At room temperature the ML-estimated highest phonon frequency of Zr<sub>2</sub>S<sub>0.6</sub>O<sub>0.4</sub>N<sub>2</sub> is approximately 673 cm⁻¹.

At room temperature the ML-estimated highest phonon frequency of RbLiPdN<sub>2</sub> is approximately 857 cm⁻¹.

At room temperature the ML-estimated highest phonon frequency of Ca<sub>2</sub>CoNbO<sub>6</sub> (space group P2<sub>1</sub>/c) is approximately 779 cm⁻¹.

At room temperature the ML-estimated highest phonon frequency of K0.2Na3.8ZnP2 is approximately 367 cm⁻¹.

At room temperature the ML-estimated highest phonon frequency of Ba<sub>2</sub>MgCrO<sub>6</sub> is approximately 733 cm⁻¹.